Estimates, from a fitted model

Columns: ML-estimated band gap E_g [electron volts]; ML-estimated volume per atom [Å³]; ML-estimated shear modulus [GPa]
ZrS0.36Se1.64 is 1.2 24.6 24
Cs2I5.89In0.06Sn0.94 is 1.2 44.4 5.0
KBSe2 is 2.8 27.4 7.1
KNdSiS4 is 3.5 25.2 16
Cs2CdGe3Te8 is 1.1 37.0 9
Cs0.83Fe1.5824Mn0.1376S2 is 0.8 24.2 15
SrLi2SnO4 (space group I-42m) is 4.4 12.32 48
Rb2SeI6 is 1.3 41.1 5.8
RbLu2P7PbO22 is 5.6 13.87 34
B0.7La0.3OF is 8.2 11.14 44
Ga3Te2.62Se0.38 is 1.6 29.1 17
Rb1.9K0.1NaBiCl6 is 3.2 30.6 10
LuScO3 (lutetium scandium oxide) (space group Pnma) is 5.9 12.00 90
Rb2ErCu3Te4 is 1.3 28.5 16
In2Tl2SnSe6 is 1.7 29.6 12
InSiNaSe4 is 2.7 27.5 11
Sr2ScSbS6 is 1.6 23.6 27
BeSnAsP is 1.4 20.7 46
KCa2Ta3O10 is 3.9 13.80 66
Ge0.31TePb0.69 is 0.37 31.5 20
Y0.85Nd0.15YbV2O8 (space group I41/amd) is 3.5 13.36 52
Ge0.8265Sn0.1235Se is 1.1 24.3 16
BaNb2Bi2S9 is 1.3 24.0 22
SmP2.4H5I0.6NO10 is 5.2 12.18 18
Y0.8Tm0.2SbPd is 0.19 22.7 46
CsFeO2 is 3.1 18.61 24
InBiBr6 is 2.6 33.5 7.3
Cu2.02Cd0.91Sn1.04S1.74Se2.26 is 1.1 22.8 22
Cs6SiPd4S9 is 1.9 30.4 8
RbSc(SnSe3)2 is 1.5 30.1 11
Mn3Zn2O8 is 1.7 10.29 64
Cu3Bi2Br4O4 is 1.7 20.3 16